Approximate values: calculated results with some random noise added.

The approximate hybrid DFT (HSE06) prediction for the dopant energy at the interface relative to that in bulk Si0.5Ge0.5 of Bi in place of Ge or Si at the interface of Si0.5Ge0.5 on Si(111) (1.95×10¹⁴ per cm²) (remark: the alloy is an ordered stand-in) is about -0.07 eV.
Checked the approximate hybrid DFT (HSE06) interfacial segregation energy (Si bulk reference) for Be in place of Ge or Si at the interface of Si0.5Ge0.5 on Si(110) (1.19×10¹⁴ per cm²) (remark: the alloy is an ordered stand-in) and got about -0.60 eV.
Here the interfacial segregation energy (Ge bulk reference) for a substitutional Mg impurity (Ge or Si site) at the Ge-on-Si(001) interface (1.69×10¹⁴/cm²) is given by approximate DFT (r2SCAN) as 0.07 eV.
Note on antimony substituted for nitrogen at the interface of Al0.25Ga0.75N grown on GaN(0001) (2.85×10¹⁴/cm²): dopant energy at the interface relative to that in bulk GaN with approximate hybrid DFT (HSE06) is about -0.04 eV.
At the approximate hybrid DFT (HSE06) level, the interfacial segregation energy (Ge bulk reference) for O_i at the Ge/Si(111) heterointerface (1.95×10¹⁴/cm²) is about -1.34 eV.
The approximate DFT (r2SCAN) result for the interfacial segregation energy (Si bulk reference) of Si0.5Ge0.5 on (110) Si with Sn substitution for either Ge or Si at the interface (0.6×10¹⁴/cm²) (remark: the alloy is an ordered stand-in) is 0.06 eV.
If approximate DFT (r2SCAN) is used for indium substituted for aluminum or gallium at the interface between Al0.25Ga0.75As and the GaAs(001) substrate (1.56×10¹⁴/cm²), the resulting dopant energy at the interface relative to that in bulk GaAs is 0.0 eV.
Entry for silicon substituted for aluminum or gallium at the interface between Al0.25Ga0.75N and the GaN(0001) substrate (2.85×10¹⁴/cm²): approximate hybrid DFT (HSE06) dopant energy at the interface relative to that in bulk GaN = 0.0 eV.
Modelling the Si0.5Ge0.5/Ge(001) heterojunction with an interfacial Ge or Si atom replaced by Tl (0.78×10¹⁴/cm²) (remark: the alloy is an ordered stand-in) with approximate DFT (r2SCAN), one finds that the interfacial segregation energy (Ge bulk reference) is 0.1 eV.
